Surrogate-model predictions

{"compound": "SiC", "space_group": "P6_3mc, no. 186", "system": "indium diffusing interstitially, 4H, q=+1", "method": "ML-estimated r2SCAN meta-GGA", "migration barrier [eV]": 2.24}
{"compound": "HfO2", "space_group": "Pca2_1, no. 29", "system": "Cr_i-Ta_Hf complex", "method": "ML-predicted HSE06 hybrid DFT", "binding energy (positive if they attract) (Ta_Hf(-1) + Cr_i(-2) → Ta_Hf–Cr_i(-3)) [eV]": 0.98}